formula & space group & method & light transmittance τ$_{v}$ of a 10 nm layer [%] \\
\hline
Sr$_{2}$Pd$_{4}$Ga$_{3}$Ru & P$\bar{4}$m2, no. 115 & ML-r2SCAN meta-GGA & 30.7 \\
V$_{5}$Mo$_{4}$Al & P4/mmm, no. 123 & ML-r2SCAN meta-GGA & 16.1 \\